Surrogate-model predictions

ML-r2SCAN+rVV10 run on Zr3O(0001)/TaO2(100) finished: work per unit area to separate the interface into two free surfaces = 3.07 J m-2
ML-r2SCAN+rVV10 run on BaPd(010)/TiB2(10-11) finished: work per unit area to separate the interface into two free surfaces = 1.32 J m-2
ML-r2SCAN+rVV10 run on hexagonal BN(0001)/CaGe2O5(100) finished: work per unit area to separate the interface into two free surfaces = 0.35 J m-2
ML-r2SCAN+rVV10 run on TiSi2(001) [Cmcm]/P(010) (remark: this method failed a lab check: work of separation) finished: work per unit area to separate the interface into two free surfaces = 0.73 J m-2
ML-r2SCAN+rVV10 run on V(110)/Ar(110) (remark: this method failed a lab check: work of separation) finished: work per unit area to separate the interface into two free surfaces = 0.16 J m-2
ML-r2SCAN+rVV10 run on Cu2ZnSiS4(010)/CaZn2P2(0001) finished: work per unit area to separate the interface into two free surfaces = 0.6 J m-2
ML-r2SCAN+rVV10 run on Nb4AlC3(0001)/LaZn(110) finished: work per unit area to separate the interface into two free surfaces = 2.87 J m-2
ML-r2SCAN+rVV10 run on BaNb7O9(001)/PdHg(101) finished: work per unit area to separate the interface into two free surfaces = 1.06 J m-2